Formula; Symmetry; System; Method; Remark; Result
Si₀.₆₇La₀.₂₇Sr₀.₀₆O₁.₈₀₅ glass; -; -; ML-r2SCAN with HSE06's shift; "a learned potential made the glass; this method failed a lab check"; predicted Tauc gap 6.53 eV
Li2ZnSnSe4; Pc; (010) surface; ML-DFT (r2SCAN); -; surface energy 0.31 J/m2
cubic Ga₄SiTe₄; Pa-3; -; ML-r2SCAN, without spin-orbit coupling, over all directions; -; electron effective mass 0.39 m_e
CrPd2Nb6; C2/m; -; ML-DFT (r2SCAN); -; predicted band gap 0.00 eV